Estimates for ideal, clean interfaces

Ca₃Ti₂O₇ (100)/CuCl (100) stack by ML-estimated r²SCAN+rVV10 => work of separation 1 J/m²
Rh (110)/BiPO₄ (10-10) stack by ML-estimated r²SCAN+rVV10 (remark: this method failed a lab check: work of separation) => work of separation 1.3 J/m²
P-31m Ta2N(0001) on I-42d CuInTe2(110) by ML-estimated r²SCAN+rVV10 (remark: this method failed a lab check: work of separation) => work of separation 2.6 J/m²
Pnnm FeP2(101) on F-43m ZnS(110) by ML-estimated r²SCAN+rVV10 => work of separation 0.9 J/m²
Ag₃Sn (001)/ScAl₃ (111) stack by ML-estimated r²SCAN+rVV10 => work of separation 1.9 J/m²
Mo₂C (111)/NbAs (101) stack by ML-estimated r²SCAN+rVV10 => work of separation 3.4 J/m²
TiSe₂ (0001)/TiSi₂ (010) [Cmcm] stack by ML-estimated r²SCAN+rVV10 => work of separation 1.6 J/m²
BaZrN₂ (001)/PbTe (100) stack by ML-estimated r²SCAN+rVV10 => work of separation 0.6 J/m²
LiTl (100)/BaWO₄ (112) stack by ML-estimated r²SCAN+rVV10 (remark: this method failed a lab check: work of separation) => work of separation 0.9 J/m²
Fm-3m TiN(100) on I4/mcm W2B(101) by ML-estimated r²SCAN+rVV10 => work of separation 2.6 J/m²
Pm-3m LuPd(100) on Pm-3m Cu3Au(100) by ML-estimated r²SCAN+rVV10 => work of separation 3.3 J/m²
PbF₂ (110)/rhombohedral LaAlO₃ (11-20) stack by ML-estimated r²SCAN+rVV10 => work of separation 1.3 J/m²
MoGe₂ (001)/CsH (110) stack by ML-estimated r²SCAN+rVV10 (remark: this method failed a lab check: work of separation) => work of separation 1.3 J/m²
Pm-3m Na3OCl(100) on Pm-3m Ca3BiN(100) by ML-estimated r²SCAN+rVV10 => work of separation 1.1 J/m²
P63/mmc Hf(0001) on P-3m1 CaCd2Sb2(01-11) by ML-estimated r²SCAN+rVV10 (remark: this method failed a lab check: work of separation) => work of separation 2 J/m²
ThSe (100)/Sb₂Se₃ (101) stack by ML-estimated r²SCAN+rVV10 (remark: this method failed a lab check: work of separation) => work of separation 1.1 J/m²
MgB₂ (10-11)/AlSb (111)B stack by ML-estimated r²SCAN+rVV10 (remark: this method failed a lab check: work of separation) => work of separation 1.3 J/m²
P63/mmc V2AlC(0001) on Pnma LaAsTe(001) by ML-estimated r²SCAN+rVV10 (remark: this method failed a lab check: work of separation) => work of separation 2.4 J/m²
Fd-3m LaPt2(111) on P-3m1 Sc2C(0001) by ML-estimated r²SCAN+rVV10 => work of separation 2.6 J/m²
CaMoO₄ (112)–Cu (111) interface by ML-estimated r²SCAN+rVV10 (remark: this method failed a lab check: a work of adhesion's change between two substrates) => work of separation 0.7 J/m²
Pm-3n Nb3Ge(111) on Fm-3m La(100) by ML-estimated r²SCAN+rVV10 => work of separation 2.8 J/m²
HoRh (100)/fcc Co (111) stack by ML-estimated r²SCAN+rVV10 => work of separation 3.8 J/m²
C-terminated Ti₃AlC (111)–Pb (001) interface by ML-estimated r²SCAN+rVV10 (remark: this method has passed no lab check, and failed one on pairs that react) => work of separation 1.7 J/m²
Fe₃O₄ (100)/CsCl (100) stack by ML-estimated r²SCAN+rVV10 (remark: this method failed a lab check: work of separation) => work of separation 0.7 J/m²